Estimated by a model fitted to DFT

When Zr-site W next to Zr-site Y in monoclinic zirconium dioxide is calculated with ML-predicted hybrid DFT (HSE06) (remark: shallow levels aren't counted), the (-/2-) thermodynamic transition level above the valence band edge is 5.01 eV. When Hf-site Cd next to a Mn interstitial defect in monoclinic ordered Hf0.5Zr0.5O2 [No. 7] (chemically ordered alloy) is calculated with ML-predicted hybrid DFT (HSE06), the Eb for (Cd_{Hf}-Mn_{i})^{0} from Cd_{Hf}^{2-} + Mn_{i}^{2+} (energy cost of separating the pair) is 1.45 eV. When Hf-site Mn next to a native O interstitial in tetragonal hafnium orthosilicate [No. 141] is calculated with ML-hybrid DFT (HSE06), the Eb for EF at midgap (energy cost of separating the pair) is 0.01 eV. When In on Zn's site next to interstitial C in zinc-blende ZnSe [F-43m] is calculated with ML-hybrid DFT (HSE06) (remark: shallow levels aren't counted), the (2+/+) thermodynamic transition level above the valence band edge is 0.2 eV. We ran surrogate hybrid DFT (HSE06) on Ga-site Al next to a Cu interstitial defect in wurtzite gallium(III) nitride [No. 186] and found that its Eb for (Al_{Ga}-Cu_{i})^{-} from Al_{Ga}^{0} + Cu_{i}^{-} (energy cost of separating the pair) is 0.14 eV. We ran surrogate hybrid DFT (HSE06) on Al-site Be next to a Na interstitial defect in alpha-aluminum oxide [No. 167] (remark: shallow levels aren't counted) and found that its (+/0) thermodynamic transition level above the valence band edge is 0.77 eV. When migration of the Mg_{Ge}–V_{Ge} pair in diamond-cubic germanium (4- charge state) is calculated with ML-predicted hybrid DFT (HSE06), the migration barrier is 1.53 eV. When Cd on Ca's site next to Na on Ca's site in CaF2 [Fm-3m] is calculated with ML-estimated hybrid DFT (HSE06) (remark: shallow levels aren't counted), the (0/-) thermodynamic transition level below the conduction band edge is 7.83 eV. When migration of the Ge_{Zn}–V_{Zn} pair in wurtzite zinc(II) oxide (neutral charge state) is calculated with ML-estimated DFT (r2SCAN), the migration barrier is 1.72 eV. When C-site Mg next to a Na interstitial defect in 4H-silicon carbide [No. 186] is calculated with surrogate hybrid DFT (HSE06), the Eb for neutral defects (energy cost of separating the pair) is 2.89 eV. When a B vacancy next to a Cl interstitial defect in h-boron nitride [No. 194] is calculated with surrogate hybrid DFT (HSE06) (remark: shallow levels aren't counted), the (+/0) thermodynamic transition level above the valence band edge is 0.57 eV. When Zr_{i} migration in ordered zinc-blende Si0.5Ge0.5 (4+ charge state) is calculated with ML-estimated DFT (r2SCAN), the migration barrier is 2.01 eV. When Ga-site Ba next to a Cu interstitial defect in monoclinic gallium(III) oxide is calculated with ML-estimated hybrid DFT (HSE06), the Eb for (Ba_{Ga}-Cu_{i})^{2+} from Ba_{Ga}^{0} + Cu_{i}^{2+} (energy cost of separating the pair) is 0.42 eV. When Si-site Hf next to a Be interstitial defect in alpha-quartz silicon dioxide is calculated with surrogate hybrid DFT (HSE06), the Eb for neutral defects (energy cost of separating the pair) is 0.61 eV. We ran ML-hybrid DFT (HSE06) on Fe on Ga's site next to interstitial Mn in zinc-blende GaP [F-43m] and found that its Eb for (Fe_{Ga}-Mn_{i})^{-} from Fe_{Ga}^{-} + Mn_{i}^{0} (energy cost of separating the pair) is 0.53 eV. We ran ML-estimated hybrid DFT (HSE06) on In-site Be next to O-site Se in monoclinic IGZO [No. 10] (chemically ordered alloy) (remark: shallow levels aren't counted) and found that its (+/0) thermodynamic transition level above the valence band edge is 1.41 eV. When migration of the As_{O}–V_{O} pair in bixbyite indium(III) oxide (1- charge state) is calculated with surrogate DFT (r2SCAN), the migration barrier is 2.9 eV. When Na on Mo's site next to P on Mo's site in 2H-MoS2 [P63/mmc] is calculated with estimated hybrid DFT (HSE06) (remark: shallow levels aren't counted), the (-/2-) thermodynamic transition level above the valence band edge is 0.64 eV. We ran ML-estimated hybrid DFT (HSE06) on a C interstitial defect next to a H interstitial defect in monoclinic hafnia (remark: shallow levels aren't counted) and found that its (+/-) thermodynamic transition level above the valence band edge is 3.12 eV. When La-site Ga next to an O vacancy in A-lanthana is calculated with ML-estimated hybrid DFT (HSE06) (remark: shallow levels aren't counted), the (-/2-) thermodynamic transition level below the conduction band edge is 0.84 eV. We ran ML-predicted hybrid DFT (HSE06) on Y-site W next to a vanadium interstitial defect in cubic yttria (remark: shallow levels aren't counted) and found that its (0/-) thermodynamic transition level above the valence band edge is 4.8 eV. We ran ML-estimated hybrid DFT (HSE06) on N-site S next to a native Si interstitial in beta-silicon nitride and found that its Eb for (S_{N}-Si_{i})^{3+} from S_{N}^{+} + Si_{i}^{2+} (energy cost of separating the pair) is -1.5 eV. When W-site Ag next to Se-site P in 2H-tungsten diselenide is calculated with ML-predicted hybrid DFT (HSE06) (remark: shallow levels aren't counted), the (0/-) thermodynamic transition level above the valence band edge is 0.54 eV. When migration of the Ba_{Ti}–V_{Ti} pair in rutile titania (6- charge state) is calculated with ML-estimated DFT (r2SCAN), the migration barrier is 2.2 eV. When O-site S next to Mg-site Ti in cubic magnesia [No. 225] is calculated with ML-estimated hybrid DFT (HSE06) (remark: shallow levels aren't counted), the (+/0) thermodynamic transition level below the conduction band edge is 1.68 eV. When In_{i} migration in zircon-type ZrSiO4 (3+ charge state) is calculated with estimated hybrid DFT (HSE06), the migration barrier is 0.41 eV. We ran ML-predicted hybrid DFT (HSE06) on Ge-site Ti next to a Ge vacancy in rutile germania and found that its Eb for EF at the CBM (energy cost of separating the pair) is 0.56 eV. When Mn_{i} migration in rhombohedral lithium tantalate (2+ charge state) is calculated with ML-hybrid DFT (HSE06), the migration barrier is 1.58 eV. When Al on Sn's site next to K on Sn's site in α-SnO [P4/nmm] is calculated with estimated hybrid DFT (HSE06), the Eb for neutral defects (energy cost of separating the pair) is 0.8 eV. When Ga-site C next to a K interstitial defect in zinc-blende gallium(III) arsenide is calculated with estimated hybrid DFT (HSE06), the Eb for (C_{Ga}-K_{i})^{2+} from C_{Ga}^{+} + K_{i}^{+} (energy cost of separating the pair) is -0.14 eV. We ran ML-estimated DFT (r2SCAN) on He_{i} migration in wurtzite aluminum nitride (2+ charge state) and found that its migration barrier is 1.9 eV. We ran ML-hybrid DFT (HSE06) on C on N's site next to S on O's site in Si2N2O [Cmc21] and found that its Eb for (C_{N}-S_{O})^{2+} from C_{N}^{+} + S_{O}^{+} (energy cost of separating the pair) is 0.96 eV.